Estimated by a model fitted to DFT

1. P63/mmc Ru(10-10) on Pmmn CuTe(001): ML-predicted r2SCAN+rVV10 work of separation 2.01 J/m²